Learned estimates of DFT results for real and hypothetical materials (not simulated directly):

titanium(0001) on titanium monosilicide (001) by ML-r²SCAN+rVV10 → d_min (film–substrate) 2.49 Å